compound & symmetry & case & theory & remark & result \\
\hline
a-Fe$_{75}$Nb$_{7}$B$_{18}$ (at.%) & - & - & ML-r2SCAN & a learned potential made the glass & energy of formation 0.04 eV per atom \\
non-crystalline (Al$_{2}$O$_{3}$)$_{0.556}$(SiO$_{2}$)$_{0.413}$(Sc$_{2}$O$_{3}$)$_{0.032}$ & - & - & ML-HSE06 & a learned potential made the glass & predicted electronic band gap taking tail states into account 5.52 eV \\
ScSb$_{3}$Te$_{6}$ & Pm, #6 & Sb vacancy diffusion, ion charge: 3, path: the easiest & ML-HSE06 on a learned potential's paths & - & migration energy barrier 1.15 eV \\
La$_{2}$Ga$_{12}$Si$_{9}$Ni$_{2}$ & P4/nbm, #125 & - & ML-r2SCAN & - & ΔH$_{f}$ -0.22 eV per atom \\
V$_{3}$Ag$_{2}$HgSbO$_{12}$ & Pmm2, #25 & - & ML-HSE06 & - & high-frequency dielectric constant 4.44 \\
La$_{8}$CoAg$_{2}$ & C2/m, #12 & - & ML-PBEsol & - & intrinsic resistivity at 300 K 165 μΩ·cm \\
Sc$_{2}$La$_{4}$O$_{9}$ (1 0 0) & C2/m, #12 & - & ML-r2SCAN & - & adsorption energy of NH$_{3}$ calculated with the r²SCAN functional -0.93 eV \\
Co2Si on CdS(10-10) & - & - & ML-r2SCAN & - & interface energy 1.55 J m-2 \\
AgLu/a-SiO$_{2}$ gate stack & - & - & ML-r2SCAN & a learned potential made the glass & ideal work of separation with unrelaxed surfaces 2.17 J m-2 \\
manganese(II) niobate (MnNb$_{2}$O$_{6}$) & P2$_{1}$, #4 & absolute temperature 300 K & ML-r2SCAN+U & - & isotope-pure lattice thermal conductivity (LTC) 4.3 W/mK \\
LaYAl$_{8}$Ga$_{8}$ (1 1 0) & I4/mmm, #139 & - & ML-RPBE & - & RPBE adsorption energy of OOH 2.54 eV \\
a-Sc$_{0.6}$Mg$_{0.4}$O$_{1.3}$/gallium antimonide heterojunction & - & - & ML-r2SCAN with hybrid band edges & a learned potential made the glass; this method failed a lab check & conduction-band offset (Sc$_{0.6}$Mg$_{0.4}$O$_{1.3}$ minus GaSb) 2.30 eV \\
a-Hf$_{0.8}$Mg$_{0.2}$O$_{1.8}$/4H-SiC heterojunction & - & - & ML-r2SCAN with hybrid band edges & a learned potential made the glass; this method failed a lab check & conduction-band offset (Hf$_{0.8}$Mg$_{0.2}$O$_{1.8}$ minus 4H-SiC) 0.90 eV \\
Ag$_{2}$Mg(WO$_{4}$)$_{2}$ & P2$_{1}$/c, #14 & - & ML-HSE06 & - & predicted energy gap 4.02 eV \\
Bi2PoO5 & Cmc21 & (100) surface, from the bulk band edges & ML-HSE06 & - & IP 6.86 eV \\
Ca$_{3}$Fe$_{4}$Ag$_{8}$Hg$_{2}$P$_{28}$ & I$\bar{4}$3m, #217 & substitutional S impurity at the P site ($\mathrm{S_{P}}$) & ML-HSE06 & further charges may be stable & trap level E$_{t}$ − E$_{v}$ (0/+) 0.91 eV \\
Mg2SiAg4GeSe8 & P21 & carriers: holes & ML-HSE06 with spin-orbit coupling where it matters, averaged at 300 K, over all directions & - & direction-averaged hole mass from HSE06 1.09 m₀ \\
EuCuTeF (0 0 1) & P4/nmm, #129 & from the bulk band edges & ML-HSE06 & - & IP 4.19 eV \\
Ta$_{3}$WRh$_{2}$ & Fmm2, #42 & - & ML-r2SCAN & - & ΔH$_{f}$ -0.33 eV per atom \\
Zr$_{3}$TeO$_{8}$ (1 0 0) & Pca2$_{1}$, #29 & from the bulk band edges & ML-r2SCAN & - & IP 6.03 eV \\
GaSbO4 & P21/c & temperature: 300 & ML-r2SCAN & - & average LTC at 300 K excluding isotope scattering, from r2SCAN Boltzmann transport calculations 21.1 W/mK \\
monolayer antimonene on Pt(100) & - & - & ML-r2SCAN+rVV10 & - & work of separation without relaxation 2.43 J m-2 \\
Mg2Be3TeS4 & P2/m & Te vacancy & ML-r2SCAN+rVV10 with HSE06 band edges & further charges may be stable & trap level E$_{t}$ − E$_{v}$ (-/0) 2.28 eV \\
Zn3Zr on amorphous HfO2 & - & - & ML-r2SCAN & a learned potential made the glass; this method failed a lab check & eWF 3.67 eV \\